Machine-learning estimates, not calculations

{"compound": "Pm-3m ZrRu(100) on Pm-3m PaIr3(100)", "method": "surrogate r2SCAN+rVV10", "work of separation [J/m²]": 5.67}
{"compound": "Pt2Si(112) grown on GaP(100)", "method": "surrogate r2SCAN+rVV10", "remark": "this method failed a lab check: work of separation", "work of separation [J/m²]": 1.89}
{"compound": "AlP(100) grown on SrMoO4(001)", "method": "surrogate r2SCAN+rVV10", "work of separation [J/m²]": 1.38}
{"compound": "YZn(111) grown on Ti2O3(0001)", "method": "surrogate r2SCAN+rVV10", "work of separation [J/m²]": 2.99}